Surrogate-model predictions

ML-estimated HSE06 run on cubic InP [F-43m], cadmium atom occupying an indium site paired with gallium substituting for phosphorus finished: binding energy (attraction positive) for Cd_In(-1) + Ga_P(-1) → Cd_In–Ga_P(-2) = -0.19 eV
ML-HSE06 run on 3C-SiC, Al on Si's site next to Cl on C's site finished: binding energy at E_F = the valence band's top = 1.88 eV
estimated HSE06 run on monoclinic ZrO2, complex of one Fe atom in an interstitial position and substitutional Cl on the O site at nearest-neighbour separation (remark: shallow levels aren't counted) finished: transition level above valence band (+6/+5) = 0.1 eV
ML-predicted HSE06 run on In0.5Ga0.5As, with In and Ga in alternate (001) planes (the real alloy is mostly random), Mo_In-H_i pair (remark: shallow levels aren't counted) finished: +1/0 charge-state transition energy above the VBM = 0.51 eV
surrogate HSE06 run on wurtzite GaN, gallium vacancy beside substitutional silicon on the gallium sublattice (remark: shallow levels aren't counted) finished: position of the +1/0 level above the VBM = 0.96 eV
ML-HSE06 run on bulk 2H-MoS2, Fe on Mo's site next to Ti on Mo's site finished: binding energy when E_F lies at the valence band's top = -0.02 eV
ML-estimated HSE06 run on α-Al2O3 [R-3c], Sn_Al-V_Al complex (remark: shallow levels aren't counted) finished: ε(0/-1) − E_V = 1.39 eV
surrogate HSE06 run on alpha-quartz SiO2 [P3221], extra, interstitial O atom beside Br at an O site finished: binding energy with pair and constituents neutral = 4.15 eV
surrogate HSE06 run on zinc-blende GaAs, complex of As replacing a Ga atom and a vacancy on the Ga site (remark: shallow levels aren't counted) finished: ε(+1/0) measured down from the conduction band edge = 1.26 eV
ML-estimated HSE06 run on HfSiO4 [I41/amd], substitutional Cl on the O sublattice beside C at a Si site finished: binding energy (positive if they attract) (C_Si(0) + Cl_O(+1) → C_Si–Cl_O(+1)) = 1.53 eV
surrogate HSE06 run on cubic BN, K on B's site next to P on B's site (remark: shallow levels aren't counted) finished: ε(+2/+1) − E_V = 0.85 eV
ML-predicted HSE06 run on monoclinic HfO2 [P21/c], Nb-on-Hf substitution immediately neighbouring an extra Li atom between lattice sites finished: energy lowering upon pairing, Nb_Hf(-1) + Li_i(+1) → Nb_Hf–Li_i(0) = 0.54 eV
ML-predicted HSE06 run on β-Ga2O3, one N atom in place of a host O atom directly beside Sn substituting for Ga (remark: shallow levels aren't counted) finished: +1/0 charge-state transition energy above the VBM = 1.69 eV
surrogate r2SCAN run on CaF2, S interstitial in the 0 charge state, fluorite-type finished: migration barrier = 0.62 eV
ML-r2SCAN run on In2O3, Mn on interstitial sites carrying total charge +1, bixbyite finished: kinetic barrier to long-range diffusion = 0.75 eV
ML-estimated HSE06 run on cubic Y2O3 [Ia-3], complex of C substituting for O and Cl at a site normally held by O at nearest-neighbour separation (remark: shallow levels aren't counted) finished: position of the +5/+3 level above the VBM = 2.41 eV